non-crystalline (HfO2)0.48(SiO2)0.402(La2O3)0.117; ML-r2SCAN with HSE06's shift (remark: a learned potential made the glass; this method failed a lab check); predicted optical band gap (Tauc): 5.96 eV
non-crystalline Si0.49Hf0.31Al0.2O1.2N0.467; ML-r2SCAN with HSE06's shift (remark: a learned potential made the glass; this method failed a lab check); predicted optical band gap (Tauc): 4.50 eV
non-crystalline Sn15Ge7Se35S43; ML-r2SCAN with HSE06's shift (remark: a learned potential made the glass; this method failed a lab check); predicted optical band gap (Tauc): 1.52 eV
non-crystalline Zn3As10C14S73; ML-r2SCAN with HSE06's shift (remark: a learned potential made the glass; this method failed a lab check); predicted optical band gap (Tauc): 2.34 eV
non-crystalline (SiO2)0.78(Al2O3)0.183(P2O5)0.037; ML-r2SCAN with HSE06's shift (remark: a learned potential made the glass; this method failed a lab check); predicted optical band gap (Tauc): 6.79 eV
non-crystalline Si0.62Al0.38O0.573N0.825; ML-r2SCAN with HSE06's shift (remark: a learned potential made the glass; this method failed a lab check); predicted optical band gap (Tauc): 4.96 eV
non-crystalline (TeO2)0.566(Nb2O5)0.276(GeO2)0.118(Bi2O3)0.039; ML-r2SCAN with HSE06's shift (remark: a learned potential made the glass; this method failed a lab check); predicted optical band gap (Tauc): 3.75 eV
non-crystalline (SiO2)0.593(TiO2)0.308(Y2O3)0.099; ML-r2SCAN with HSE06's shift (remark: a learned potential made the glass; this method failed a lab check); predicted optical band gap (Tauc): 4.57 eV